| formula | space group | system | functional | result |
|---|---|---|---|---|
| MgAl2C2 (0001) (P-3m1) deposited on lead titanate (100) (Pm-3m) | - | - | ML-r2SCAN+rVV10 with HSE06 band edges | valence band lineup (MgAl2C2 measured from PbTiO3) 2.14 eV |
| C7H5NO5Pb | #14 | (110) surface | ML-r²SCAN | E_vac − E_VBM 6.05 eV |
| CuGaS2 | Pmn21 | - | ML-HSE | predicted band gap 1.06 eV |
| CrCoB2 | #63 | - | ML-r²SCAN | bulk modulus B 274 GPa |